Approximate values from a learned model for possibly hypothetical materials.

[an ML model of a dielectric-dependent hybrid + spin-orbit coupling] BaTiO3/La0.5Bi0.5ScO3 on LaIn0.5Lu0.5O3(001) (remark: this method failed a lab check): conduction band offset E_c(La0.5Bi0.5ScO3) − E_c(BaTiO3) = 1.26 eV
[an ML model of a dielectric-dependent hybrid + spin-orbit coupling] YScO3/NaSb0.5Ta0.5O3 (substrate: KTa0.5Nb0.5O3(001)) (remark: this method failed a lab check): conduction band offset E_c(NaTa0.5Sb0.5O3) − E_c(YScO3) = -2.16 eV
[an ML model of a dielectric-dependent hybrid + spin-orbit coupling] KTaO3/KSb0.5Ta0.5O3 (substrate: NdScO3(001)) (remark: this method failed a lab check): conduction band offset E_c(KTa0.5Sb0.5O3) − E_c(KTaO3) = 0.76 eV
[an ML model of a dielectric-dependent hybrid + spin-orbit coupling] β-AlIn0.25Ga0.75O3/β-Al1.5Ga0.5O3 on β-AlGaO3(010) (remark: this method failed a lab check): conduction band offset E_c(β-Al1.5Ga0.5O3) − E_c(β-AlIn0.25Ga0.75O3) = 0.98 eV